A fitted model's guesses (not simulated directly):

Q: What does ML-r²SCAN+U give for triclinic Er$_{2}$Cr$_{5}$Cd$_{9}$Sn$_{6}$O$_{35}$ (space group No. 2)?
A: The longitudinal sound velocity is 6.16 km/s.

Q: What does ML-HSE06 give for Pb replacing N in monoclinic C4N5Rb (space group No. 14) (remark: further charges may be stable)?
A: The (+/0) donor level below the conduction band is 2.59 eV.